Surrogate-model predictions

surrogate r2SCAN+rVV10 run on P63/mmc Ti(10-11) on I41/amd Sn(100) finished: work of separation = 3.01 J m-2
surrogate r2SCAN+rVV10 run on cubic SrMg(110)/orthorhombic SrHfO3(001) stack (remark: this method failed a lab check: work of separation) finished: work of separation = 1.55 J m-2